Estimated by a model fitted to DFT

Within surrogate r2SCAN+rVV10, I4/mmm TiAl3(001) on P63/mcm Nb5N6(10-10) is found to have a work of separation of 4.06 J/m².

Cmcm CaTi2O4(021) grown on I4/m Nb5Te4(110) was studied in surrogate r2SCAN+rVV10, where its work of separation equals 1.71 J/m².

Within surrogate r2SCAN+rVV10, Pm-3n V3Ge(100) grown on R-3m KErS2(0001) (remark: this method failed a lab check: work of separation) is found to have a work of separation of 0.39 J/m².

Pm-3n V3Si(100) grown on P4_2/mnm MgF2(100) was studied in surrogate r2SCAN+rVV10 (remark: this method failed a lab check: work of separation), where its work of separation equals 0.98 J/m².

Ba(110) on Ta-ended TaN(10−11) (tungsten carbide structure) was studied in surrogate r2SCAN+rVV10 (remark: this method has passed no lab check, and failed one on pairs that react), where its work of separation equals 1.97 J/m².

R-3m Sr3V2O8(01-12) grown on Fm-3m LiBr(110) was studied in surrogate r2SCAN+rVV10, where its work of separation equals 0.88 J/m².

Within surrogate r2SCAN+rVV10, I4/mmm VNi3(101) grown on P4_2/nmc HgI2(001) (remark: this method failed a lab check: work of separation) is found to have a work of separation of 2.17 J/m².

R-3m PdCoO2(01-15) grown on Fddd TiSi2(010) was studied in surrogate r2SCAN+rVV10, where its work of separation equals 3.36 J/m².

Fm-3m VH2(110) grown on P6_3/mmc Ti2AlN(0001) was studied in surrogate r2SCAN+rVV10, where its work of separation equals 3.92 J/m².

Pm-3m YZn(100) on Pnma Ru4Si3(001) was studied in surrogate r2SCAN+rVV10, where its work of separation equals 3.37 J/m².

Fd-3m HfMo2(110) on P-4m2 Si3Ge(112) [diamond structure (110)] was studied in surrogate r2SCAN+rVV10 (remark: this method failed a lab check: work of separation), where its work of separation equals 4.42 J/m².

Within surrogate r2SCAN+rVV10, P63/mmc MoTe2(0001) on R-3m CsICl2(11-20) is found to have a work of separation of 0.2 J/m².